the junction between In$_{0.0625}$Al$_{0.9375}$N and In$_{0.25}$Al$_{0.4375}$Ga$_{0.3125}$N on AlN(0001) was studied in ML-HSE06 with spin–orbit coupling (remark: this method failed a lab check), where its hole barrier from the first layer into the second equals -0.74 eV.

Within ML-r²SCAN, BaSn15C12O6 (space group P-31m) is found to have a predicted band gap of 0.05 eV.

A neutral $\mathrm{V_{O}}$ center in CsRe(LaO$_4$)$_2$ (space group #147) (O-rich growth conditions) was studied in ML-r²SCAN, where its formation energy equals 1.18 eV.

Within ML-r²SCAN, melt-quenched amorphous 59WO$_3$·41SiO$_2$ (remark: a learned potential made the glass) is found to have a static dielectric constant of 7.19.